ML-DFT (r2SCAN) predicts that rhombohedral RuCu2Sn4 (No. 166) has an unscreened free-carrier plasma energy ħω_p of 5.52 eV.

ML-DFT (r2SCAN) gives hexagonal TaFe2Cu3 (No. 191) an energetic preference for ferromagnetism over the lowest-lying alternative ordering of -18 meV per magnetic atom.

ML-DFT (r2SCAN) predicts that tetragonal LaGdV2O8 (No. 119) (calculated at 300 K) has a phonon thermal diffusivity Dph of 2.43 mm²/s.

ML-hybrid DFT (HSE06) gives rhombohedral barium hexafluorozirconate (No. 166) a birefringence magnitude of 0.030.

ML-DFT (r2SCAN) predicts that tetragonal Cu2Sn (No. 139) has an elastic stiffness C11 of 154 GPa.

ML-DFT (r2SCAN) gives triclinic Ca4As2O4S5 (No. 1) an average ħω_LO of 36.1 meV.

ML-r²SCAN+U shifted to the HSE06 gap predicts that tetragonal Ce4MoS10 (No. 87) has a long-wavelength refractive index of 3.50.

ML-r²SCAN+rVV10 predicts that the Ti3B4(001)/Ag3Sn(100) interface has a ΔΦ (film relative to the substrate) of -0.76 eV.

ML-DFT (r2SCAN) predicts that tetragonal MgTiN2 (No. 122) has a maximum e31,f of a clamped film of 0.79 C/m².

ML-r²SCAN with HSE06 band edges gives a lithium substitutional on strontium in tetragonal strontium orthostannate (No. 139) (growth conditions most conducive to defect formation) (remark: further charges may be stable) a formation energy at the VBM for charge state 0 of 2.19 eV.

ML-DFT (r2SCAN) gives Chevrel-phase YMo6Se8 an interband ε2 at 0.75 eV of 3.48.

ML-DFT (r2SCAN) gives rhombohedral IrCu4GaAl2 (No. 166) a spin polarisation of the current of 20 %.